The ML-estimated direct gap of CsSnSe₃, for what it's worth, is 2.2 electron volts.